Formula	Space group	Case	Functional	Remark	Result
Hf0.48Si0.33Sr0.19O0.432N0.919 glass	-	-	ML-r2SCAN+rVV10	a learned potential made the glass	density 6.73 g/cm³
Ag4TeSe5	P-1	Br on Se's site, in the growth that favours it most	ML-r2SCAN with HSE06 band edges	further charges may be stable	formation energy with Fermi level in mid gap 0.77 eV